Machine-learning estimates, not calculations

At the estimated r2SCAN+rVV10 level, a hexagonal TaB2(10-12)/tetragonal CaHBr(001) junction (remark: this method failed a lab check: work of separation) shows an interfacial work of separation of 0.49 J m⁻².
According to estimated r2SCAN+rVV10, a tetragonal In(110)/orthorhombic Na2PtO2(001) junction (remark: this method failed a lab check: work of separation) has an interfacial work of separation of 0.55 J m⁻².
According to estimated r2SCAN+rVV10, a cubic Cu(110)/rhombohedral RbLuS2(10-14) junction (remark: this method failed a lab check: work of separation) has an interfacial work of separation of 0.91 J m⁻².
At the estimated r2SCAN+rVV10 level, a rhombohedral Bi(0001)/tetragonal Nd2O2Te(103) junction (remark: this method failed a lab check: work of separation) shows an interfacial work of separation of 0.4 J m⁻².